Learned estimates of DFT results for possibly hypothetical materials (not calculations)

When AlO3Pr (Pnma) is calculated with ML-r2SCAN, the ε_inf is 4.2.
We ran ML-r2SCAN on Rb4OF2 (Cmmm) and found that its ε_∞ (r2SCAN) is 2.5.
We ran ML-r²SCAN and r²SCAN+rVV10 on Ag3Al2GaSe6 (C2) and found that its ε_inf is 6.6.
We ran ML-r2SCAN on Zn2MnO4 (I-42d) and found that its ε_inf is 5.4.
When Ba6CoMn2Te9 (Pnma) is calculated with ML-HSE06, the ε_inf is 6.4.
We ran ML-r²SCAN+U and HSE06 on Ac2MnTiO6 (P21/c) and found that its ε_inf is 4.8.
When Ba2C4N4O4 (P-1) is calculated with ML-HSE06, the ε_inf is 2.9.
When C14H20O3S (C2) is calculated with ML-HSE06, the ε_inf is 2.5.
We ran ML-r2SCAN on ordered In0.125Ga0.875P (Cm) and found that its ε_inf is 9.
We ran ML-r2SCAN on Hf2O15Pb5Ti3 (Pmc2_1) and found that its ε_∞ (r2SCAN) is 5.9.
We ran ML-r2SCAN on Au2Ga5Li3O10 (P-6m2) and found that its ε_∞ (r2SCAN) is 5.1.
When Be2AlP5 (I-4) is calculated with ML-HSE06, the ε_inf is 8.
We ran ML-HSE06 on CoLaO5Sr2 (P-1) and found that its ε_inf is 4.1.
When O3SnZn (Pm-3m) is calculated with ML-r2SCAN, the ε_inf is 4.5.
When Ba2O7Sb2 (Cmc2_1) is calculated with ML-HSE06, the ε_inf is 3.7.
When CCu4NbO6 (I4_1md) is calculated with ML-PBEsol+U, the ε_inf is 6.2.
When Hg5Pb5F24 (Cm) is calculated with ML-r²SCAN and r²SCAN+rVV10, the ε_inf is 3.3.
When CuO9Se3Sr2 (P-1) is calculated with ML-r²SCAN and HSE06, the ε_inf is 3.1.
When AgBiCl6Cs2 (P2/m) is calculated with ML-HSE06, the ε_inf is 3.5.
We ran ML-HSE06 on CuGdO3Si (Cmcm) and found that its ε_inf is 4.4.
We ran ML-HSE06 on Cl3MnTl (P6_3/mmc) and found that its ε_inf is 3.6.
When GaLiRa2S4 (P2_1/m) is calculated with ML-HSE06, the ε_inf is 4.6.
When KLi2S4V (Ama2) is calculated with ML-r²SCAN+rVV10 and HSE06, the ε_inf is 4.1.
When AlRhO3 (P63/mmc) is calculated with ML-r2SCAN, the ε_inf is 5.7.
When Ag6SSe7V2 (I2_12_12_1) is calculated with ML-r2SCAN, the ε_∞ (r2SCAN) is 7.7.
When HoKS4Si (P2_12_12_1) is calculated with ML-r²SCAN and r²SCAN+rVV10, the ε_inf is 4.4.
When Li3Mg5P5Zn (Fddd) is calculated with ML-r2SCAN, the ε_∞ (r2SCAN) is 7.1.
We ran ML-HSE06 on BaCoCuF6 (C2) and found that its ε_inf is 2.2.
When BaO6TeTi (P-31c) is calculated with ML-r2SCAN, the ε_inf is 3.7.
We ran ML-r2SCAN on CeNaS3Tl (P2_1/m) and found that its ε_inf is 7.0.
We ran ML-HSE06 on I4K2Zn (Pmn2_1) and found that its ε_inf is 3.2.
We ran ML-HSE06 on Cs3Sb (P6_3/mmc) and found that its ε_inf is 6.4.